To the reader: each result here is what a machine-learned model estimates the named functional would give, not a calculation or measurement. Some random noise has been added.

The ML-r²SCAN value of the segregation energy (negative when the best interface site is more stable than a site inside the semiconductor) for an extra boron atom between lattice sites at the interface of Si(100) with an overlayer of a-SiO₁.₂₂N₀.₅₂ (remark: an idealized interface; a learned potential made the glass) is -2.56 eV.
For a system consisting of substitutional magnesium on the Si site at the boundary between SiGe(100) and a film of a-Si₀.₆Ca₀.₄O₁.₁₆N₀.₂₉ (remark: an idealized interface; a learned potential made the glass), the ML-r²SCAN segregation energy (minimum dopant energy over interface sites minus its energy within the semiconductor) is about -1.2 eV.
Result for Sb on As's site next to interstitial Ni in CuAu-I ordered InGaAs2 (P-4m2, an ordered alloy), ML-HSE06 level, binding energy E_b for neutral pair from neutral constituents (energy released on pairing): 0.3 eV.
Modelling a single scandium interstitial in the interfacial region of Pd/SiGe(100) (remark: an idealized interface) with ML-r²SCAN, one finds that the segregation energy (final minus initial energy as the dopant leaves the semiconductor interior for the best interface site) is about -1.9 eV.
If ML-HSE06 is used for a Re–Na defect pair (Re<sub>Zr</sub>–Na<sub>i</sub>) in baddeleyite (ZrO<sub>2</sub>), the resulting E<sub>bind</sub> (positive if bound) for neutral pair from neutral constituents is 3.8 eV.
The ML-r2SCAN+rVV10 value of the interfacial work of separation for RuO₂(100) coated with Ni(111), with chromium at 0.73 monolayer coverage at the boundary (remark: this method has passed no lab check, and failed one on pairs that react) is about 4.3 J/m².
With ML-HSE06, the binding energy for neutral pair from neutral constituents (energy released on pairing) for the hydrogen–cobalt complex (Hᵢ–Co_Si) in Si is about 2.2 eV.
For the interface segregation energy of selenium on the Si sublattice at the interface that Si(111) forms with HfIr₃ (remark: an idealized interface), ML-r²SCAN yields -2.52 eV.
Question: For a substitutional nitrogen atom located at the Si(110)/BaGe₆ boundary (remark: an idealized interface), what is the bulk-to-interface transfer energy (dopant energy at the best interface site minus that in the semiconductor) in ML-r²SCAN? Answer: -2.1 eV.
For a Si–Li defect pair (Si_N–Li_i) in wurtzite AlN, the ML-HSE06 binding energy (positive if they attract) (between neutral defects) is 3.5 eV.
This section concerns the vacancy-dopant cluster MgV in silicon with the nickel interstitial attached, whose interstitial trapping energy (energy before capture minus energy after, neutral charge states throughout) in ML-HSE06 is 2.3 eV.
The complex binding energy for neutral pair from neutral constituents (positive means attraction) obtained with ML-HSE06 for the vanadium interstitial neighboring the Cu interstitial in Ge is 1.3 eV.
Method: ML-HSE06; property: incremental binding energy (separate cluster and interstitial minus the combined complex, all neutral); structure: one chromium atom in an interstitial position trapped by a vacancy with two Te on neighbouring lattice sites in α-Ge; value: about 1.9 eV.
With ML-r²SCAN, the segregation energy (best interface site versus semiconductor bulk, negative values favour pile-up) for aluminum substituting for Si at the Si(110) face beneath a layer of YPt₂ (remark: an idealized interface) is about -1.2 eV.
The short answer is that the ML-r2SCAN+rVV10 impurity-modified work of separation for an interface holding chlorine at 2.4 atoms per nm² between AgMg(110) and ScB₂(101̄1) (remark: this method has passed no lab check, and failed one on pairs that react) is 1.25 J/m².
The segregation energy (minimum dopant energy over interface sites minus its energy within the semiconductor) obtained with ML-r²SCAN for an interface between ZrGe and Ge(111) containing nitrogen occupying one Ge site (remark: an idealized interface) is about -3.3 eV.
